Compound & Symmetry & Case & Functional & Remark & Result \\
\hline
SrAl$_{4}$O$_{7}$(110) with a Ti$_{2}$AlN(0001) overlayer & - & - & ML-r2SCAN+rVV10 & this method failed a lab check & work of separation 2.18 J/m² \\
hexagonal K8 O6 Sn1 & No. 185 & - & ML-r²SCAN & - & predicted band gap 1.96 eV \\
YLaO3 & R-3 & at 300 K & ML-r²SCAN & - & isotopically pure lattice thermal conductivity 6.5 W/(m K) \\
a-Nd$_{0.8}$Ti$_{0.2}$O$_{1.6}$/AlGaAs$_{2}$ & - & - & ML-r2SCAN with hybrid band edges & a learned potential made the glass; this method failed a lab check; 4f levels left out & electron barrier 1.24 eV \\
SrAu2Si & P63/mmc & - & ML-r²SCAN & - & predicted band gap 0.00 eV \\
InSb(111)A/monoclinic Al$_{2}$O$_{3}$(100) heterointerface & - & - & ML-r2SCAN+rVV10 with HSE06 band edges & - & valence offset (film less substrate) 4.15 eV \\
Mo(110)–IrO$_{2}$(110) interface & - & - & ML-r2SCAN+rVV10 & this method failed a lab check & work of separation 4.10 J/m² \\
a-Hf$_{26}$Al$_{7.6}$Zr$_{4.6}$O$_{40.2}$N$_{21.6}$ & - & - & ML-r2SCAN+rVV10 & a learned potential made the glass & Young's modulus 162 GPa \\
cubic H6 Na2 Pt1 & No. 225 & Ca at the Na position ($\mathrm{Ca_{Na}}$) & ML-HSE06 & further charges may be stable & transition level above valence band (+1/0) 4.55 eV \\
cubic Cr1 Ir1 Pt2 & No. 225 & - & ML-r²SCAN & - & bulk modulus 261 GPa \\
Na3Ta8S24 & R-3m & - & ML-r²SCAN & - & plasma frequency 0.99 eV \\
interface of La$_{x}$Bi$_{1-x}$InO$_{3}$ (x = 0.5) with SrHfO$_{3}$, (001) orientation, at the in-plane lattice constant of SrTiO$_{3}$ & - & - & an ML model of a dielectric-dependent hybrid with spin–orbit coupling & this method failed a lab check & hole barrier from the first layer into the second 1.22 eV \\